Rough figures, taken from calculations and perturbed at random.

As for substitutional As on Si site 8 (5 Ti, 2 Ge and 2 Si neighbors) in the amorphous Ti₀.₅₀(Si,Ge)0.50 contact layer on Si₀.₅Ge₀.₅ (sample 15), the energy change on segregation from the bulk with approximate r²SCAN (VASP, relaxed) comes out at about -0.79 eV.
Using approximate r²SCAN (VASP, relaxed), we find that the energy change on segregation from the bulk for the S-for-Si substitution in layer 2 of a-Ti₀.₅₀Si₀.₅₀/Si interface sample 11 (site 1, NN: 1 Ti + 4 Si) is about -1.36 eV.
The approximate r²SCAN (VASP, relaxed) number for the energy change on segregation from the bulk of the In-for-Si substitution in layer 2 of a-Hf₀.₅₀Si₀.₅₀/Si interface sample 3 (site 1, NN: 1 Hf + 4 Si) is about -1.29 eV.
When Sb for Ge in plane 5 (site 3, with 2 Ge and 2 Si as neighbours) at a contact of amorphous Ti0.50(Si,Ge)0.50 on Si0.5Ge0.5, sample 22 is treated with approximate r²SCAN (VASP, relaxed, k points: 4, spin orbit: False), the energy change on segregation from the bulk is about -0.31 eV.
For the Al-for-Ge substitution at plane 3, site 3 (2 Ge + 2 Si coordination) in a-Ti₀.₅₀(Si,Ge)0.50-on-Si₀.₅Ge₀.₅ contact sample 10, approximate HSE06 + spin-orbit coupling gives the energy change on segregation from the bulk as about -0.40 eV.
What does approximate r²SCAN (VASP, relaxed) give for the energy change on segregation from the bulk of substitutional As on Si site 1 (1 Ti and 3 Si neighbors) in the film of the amorphous Ti₀.₅₀Si₀.₅₀/Si contact (sample 4)? about -0.73 eV.
Entry for the As-for-Ge substitution at plane 5, site 3 (2 Ge + 2 Si coordination) in a-Ti₀.₅₀(Si,Ge)0.50-on-Si₀.₅Ge₀.₅ contact sample 22: approximate r²SCAN (VASP, relaxed, k points: 4) energy change on segregation from the bulk = -0.29 eV.
Q: What is the approximate r²SCAN (Ansatz, unrelaxed) energy change on segregation from the bulk for Si-site S at the junction of amorphous Ti₀.₃₃(Si,Ge)0.67 with Si₀.₅Ge₀.₅ (sample no. 4, layer 3, site no. 2, local environment: 1 Ge, 3 Si)? A: about -0.2 eV.
The approximate r²SCAN (VASP, relaxed) result for the energy change on segregation from the bulk of the As-on-Si substitution with 3 Ti, 1 Ge and 2 Si neighbours at the a-Ti₀.₅₀(Si,Ge)0.50-on-Si₀.₅Ge₀.₅ contact (layer 1, site 4, sample 21) is -0.89 eV.
In the approximate r²SCAN (VASP, relaxed) description of As for Si in plane 5 (site 1, with 4 Si as neighbours) at a contact of amorphous Ti0.50Si0.50 on Si, sample 11, the energy change on segregation from the bulk is -0.3 eV.
The approximate HSE06 + spin-orbit coupling number for the energy change on segregation from the bulk of S_Si at the a-Ti₀.₅₀Si₀.₅₀/Si contact (plane 3, site 5, 4 Si neighbours, wide sample 7) is about -1.2 eV.
The table lists the approximate r²SCAN (VASP, relaxed) energy change on segregation from the bulk for In for Si in plane 2 (site 1, with 4 Si as neighbours) at a contact of amorphous Ti0.33Si0.67 on Si, sample 2 as -0.72 eV.
Next is S_Si at the a-Ti₀.₅₀Si₀.₅₀/Si contact (plane 4, site 8, 4 Si neighbours, wide sample 7), where approximate HSE06 (VASP, unrelaxed) puts the energy change on segregation from the bulk at about -0.6 eV.
For sample 3 of the contact of amorphous Ni₀.₅₀Si₀.₅₀ on silicon with Si replaced by B at plane 1, site 1 (4 Si neighbours), the energy change on segregation from the bulk at the approximate HSE06 + spin-orbit coupling level of theory is about -0.58 eV.
Evaluating the energy change on segregation from the bulk for sample 26 of the contact of amorphous Ti₀.₅₀Si₀.₅₀ on silicon with Si replaced by B at plane 5, site 1 (4 Si neighbours) with approximate r²SCAN (VASP, relaxed, k points: 4) gives about -0.5 eV.
